compound & symmetry & system & theory & remark & result \\
\hline
non-crystalline silicon lanthanum titanium oxynitride (Si0.69La0.24Ti0.07O1.081N0.533) & - & - & ML-DFT-HSE06 & a learned potential made the glass & estimated Eg including tail states 3.63 eV \\
triclinic MgCu4GeMoO8 & P-1 & Mg(Mo) defect & ML-r2SCAN with HSE06 band edges & further charges may be stable & (0/-) thermodynamic transition level above the valence band edge 0.54 eV \\
largely disordered HfNi on amorphous HfO2 with 4.5 O/nm² between them & - & - & ML-DFT-r2SCAN & a learned potential made the glass & work of adhesion Wad for rigid separation 4.17 J/m² \\
I4/mmm WSi2(110) on P42/mnm SnO2(100) & - & - & ML-r2SCAN+rVV10 & this method failed a lab check & work of separation per unit area 2.14 J/m² \\
triclinic CsRb4CeY2GeTe9 & P-1 & - & ML-r2SCAN+rVV10 & - & estimated VBM–CBM gap 0.73 eV \\
NiTe2(0001)/MgTe2O5(001) interface & - & - & ML-r2SCAN+rVV10 with HSE06 band edges & this method failed a lab check & Schottky barrier to the conduction band 2.47 eV \\
La2ThAlC & P4/mmm & (112) surface & ML-DFT-r2SCAN & - & surface energy σ 0.95 J/m² \\
Ba2CaGe3O6 & Fmmm & (010) surface & ML-DFT-r2SCAN & - & ionization potential (IP) 3.42 eV \\
Lu3Ga5O12 & Ia-3d & Ga and Lu on each other's sites, charge: 0 & ML-DFT-r2SCAN & - & antisite pair formation energy (nearby sites) 2.70 eV \\
orthorhombic GaFe23GeO32 & Imm2 & - & ML-DFT-HSE06 & - & estimated VBM–CBM gap 0.78 eV \\
hexagonal LuFe3Mg2(11-21) slab & P6/mmm & - & ML-DFT-r2SCAN & - & work function 3.68 eV \\
orthorhombic Y2MgS4 & Pnma & Y(i) defect, in the growth regime where the defect forms most readily & ML-r2SCAN with HSE06 band edges & further charges may be stable & ΔHf (EF = E_VBM + Eg/2) -0.28 eV \\
Na7LiTe & P-421m & - & ML-DFT-PBEsol & - & resistivity ρ at 300 K 9.6 micro-ohm cm \\
film of Rh2Sn on Si(111), with Cl segregation & - & - & ML-DFT-r2SCAN & - & interfacial energy -0.85 J/m² \\
orthorhombic CeYbS3 & Cmcm & - & ML-DFT-r2SCAN & - & E_form -2.26 eV/atom \\
C solute in Ni at 800 K & - & - & ML-DFT-r2SCAN & - & grain boundary segregation free energy -0.80 eV \\